Predictions of a model fitted to DFT for real and hypothetical materials:

| Compound | Space group | Functional | Predicted least direct gap [eV] |
|---|---|---|---|
| Rb3Sr2NpO6 | P-1 | ML-HSE06 | 3.07 |